Machine-learning estimates, not calculations

estimated HSE06 predicts that a defect pair of a Li dopant on a Hf site and a Lu dopant on a Hf site in o-hafnium oxide (Pca21, orthorhombic) has a binding energy (E_F at midgap, positive = bound) of -0.36 eV. surrogate HSE06 gives As on C's site next to interstitial Co in 4H-SiC (P63mc) a binding energy (E_F at midgap, positive = bound) of -0.42 eV. ML-predicted HSE06 gives a defect pair of a substitutional Ag dopant and a substitutional Te dopant in c-silicon a binding energy ((Ag_Si-Te_Si)²⁺ formed from Ag_Si⁰ + Te_Si²⁺, positive = bound) of 0.98 eV. ML-HSE06 predicts that a defect pair of a C dopant on an O site and interstitial Cr in corundum (alumina) has a binding energy ((C_O-Cr_i)⁰ formed from C_O⁻ + Cr_i⁺, positive = bound) of 2.62 eV.